A fitted model's guesses for known or invented materials.

trigonal MgPAsO6 in P-31c / ML-r2SCAN shifted to the HSE06 gap / real part of the refractive index at 589 nm with the electric field perpendicular to c: 1.83
orthorhombic In4Pd2YLa in Amm2 / ML-r²SCAN / absorptance averaged over the solar spectrum in the opaque limit: 43.3 %
FrCeTe2 in R-3m / ML-r2SCAN+rVV10 / average phonon wavenumber: 80 cm-1
tetragonal K3FrH4 in I4/mmm / ML-r2SCAN+rVV10 shifted to the HSE06 gap / direct contribution to the absorption coefficient at 589 nm: 0.0 per μm
monoclinic Ir4CoB2O10 in P2_1/c, temperature: 300 K / ML-r2SCAN+U / percent of heat-carrying phonon scattering due to four-phonon processes: 4.10
triclinic Ca3Sr9I4F20 in P-1 / ML-r²SCAN / estimated minimum direct band gap: 4.77 eV
orthorhombic RbHSi2O5 in Pnma / ML-r²SCAN / E: 47.9 GPa
orthorhombic Ga3Fe4Mo2C3 in Cmcm / ML-r²SCAN / μ_0M: 0.005 T